Estimated by a model fitted to DFT

{"compound": "β-Ga2O3", "space_group": "C2/m", "system": "N_O-Cu_i complex", "method": "estimated HSE06", "complex binding energy, N_O(+2) + Cu_i(+2) → N_O–Cu_i(+4) [eV]": -1.13}
{"compound": "4H-SiC", "system": "complex of substitutional Al on the C sublattice and Mo in place of one Si atom", "method": "estimated HSE06", "energy released by the reaction Al_C(0) + Mo_Si(+1) → Al_C–Mo_Si(+1) [eV]": 1.67}
{"compound": "monoclinic HfO2", "space_group": "P21/c", "system": "K_Hf-Li_i pair", "method": "estimated HSE06", "binding energy (positive if they attract) (between neutral defects) [eV]": 4.99}
{"compound": "wurtzite GaN", "space_group": "P63mc", "system": "interstitial Ga next to interstitial Na", "method": "estimated HSE06", "pair binding energy at total charge +4 [eV]": -1.04}
{"compound": "rutile GeO2", "system": "Be occupying one Ge site in the first coordination shell of Y occupying one Ge site", "method": "ML-predicted HSE06", "neutral complex dissociation energy [eV]": 1.73}
{"compound": "wurtzite AlN", "space_group": "P63mc", "system": "N at an interstitial site paired with one Na atom in an interstitial position at nearest-neighbour distance", "method": "ML-HSE06", "remark": "shallow levels aren't counted", "transition level above valence band (+2/+1) [eV]": 1.29}
{"compound": "bixbyite Sc2O3", "system": "Hf on the Sc sublattice paired with one Sc atom in place of a host O atom at nearest-neighbour distance", "method": "surrogate HSE06", "remark": "shallow levels aren't counted", "transition level above valence band (+4/+2) [eV]": 3.12}
{"compound": "zinc-blende GaP", "system": "Na_i interstitial beside Lu in place of one Ga atom", "method": "ML-HSE06", "binding energy evaluated at mid-gap [eV]": 0.12}